Surrogate-model predictions

| compound | theory | remark | work of separation [J/m²] |
|---|---|---|---|
| Im-3m Mo(110) on P6/mmm ThNi2(10-11) | estimated r2SCAN+rVV10 | - | 3.95 |
| ruthenium monosilicide (110)/vanadium(110) interface | estimated r2SCAN+rVV10 | this method has passed no lab check, and failed one on pairs that react | 4.65 |
| Ta5B6(111) on top of Ti3AlN(100) | estimated r2SCAN+rVV10 | - | 3.47 |
| Fm-3m Cu(110) on P42/ncm AuI(001) | estimated r2SCAN+rVV10 | this method failed a lab check: work of separation | 0.78 |
| P-3m1 PtSe2(0001) on Fd-3m Bi2Ir2O7(111) | estimated r2SCAN+rVV10 | - | 1.19 |
| hexagonal lanthanum(0001) on top of sodium nitrate (0001) | estimated r2SCAN+rVV10 | this method failed a lab check: work of separation | 3.52 |
| Y3Ge4(001) on top of LaAsTe(001) | estimated r2SCAN+rVV10 | this method failed a lab check: work of separation | 1.07 |
| Zr3Al3C5(0001) on top of bcc tungsten(111) | estimated r2SCAN+rVV10 | - | 3.26 |